Estimated by a model fitted to DFT

According to estimated r2SCAN+rVV10, P63/mmc MnSb(10-11) on C2/m Ni3Sn4(100) has an ideal work of separation (W_sep) of 2.5 J/m^2. According to estimated r2SCAN+rVV10, titanium(0001)/Ca-terminated calcium stannate (010) (remark: this method failed a lab check: a work of adhesion's change between two substrates) has a separation work of 2.1 J/m^2. At the estimated r2SCAN+rVV10 level, ruthenium dioxide (101) (P42/mnm)/ZrW2(110) (Fd-3m) shows an ideal work of separation (W_sep) of 5 J/m^2. According to estimated r2SCAN+rVV10, magnesium diboride (10-10) (P6/mmm)/boron arsenide (110) (F-43m) (remark: this method failed a lab check: work of separation) has an ideal work of separation (W_sep) of 2.1 J/m^2. At the estimated r2SCAN+rVV10 level, lanthanum tristannide (100) (Pm-3m)/titanium trialuminide (101) (I4/mmm) shows an ideal work of separation (W_sep) of 2.4 J/m^2. According to estimated r2SCAN+rVV10, titanium(0001) (P63/mmc)/zinc sulfide (10-10) (P63mc) (remark: this method failed a lab check: work of separation) has an ideal work of separation (W_sep) of 2.3 J/m^2. According to estimated r2SCAN+rVV10, thallium chloride (100) (Pm-3m)/potassium hydride (100) (Fm-3m) has an ideal work of separation (W_sep) of 0.3 J/m^2. At the estimated r2SCAN+rVV10 level, PtCoO2(01-12) (R-3m)/Co2AlSi2(0001) (P-3m1) shows an ideal work of separation (W_sep) of 2.3 J/m^2.